Machine-learning estimates, not calculations

{"compound": "ferroelectric orthorhombic HfO2", "system": "Na-on-Hf substitution and substitutional Cu on the Hf site on neighbouring sites", "method": "ML-HSE06", "complex binding energy for total charge -4 [eV]": 0.37}
{"compound": "monoclinic ZrO2", "system": "one O atom in an interstitial position as a nearest neighbour of Sr substituting for Zr", "method": "ML-estimated HSE06", "remark": "shallow levels aren't counted", "+1/0 charge-state transition energy above the VBM [eV]": 0.82}
{"compound": "C", "space_group": "Fd-3m", "system": "complex of an extra, interstitial C atom and interstitial Co", "method": "estimated HSE06", "binding energy at E_F = the conduction band's bottom [eV]": 4.21}
{"compound": "α-quartz SiO2", "system": "F on O's site next to interstitial Cu", "method": "ML-HSE06", "remark": "shallow levels aren't counted", "transition level above valence band (+3/+2) [eV]": 0.61}